Calculated results with some random noise added

Compound  Symmetry  Case  Functional  Binding energy (positive if they attract) (Lu_Hf(0) + Sn_Hf(0) → Lu_Hf–Sn_Hf(0)) [eV]
monoclinic HfO2  P21/c  Lu substituting for Hf next to substitutional Sn on the Hf sublattice  approximate HSE06  0.01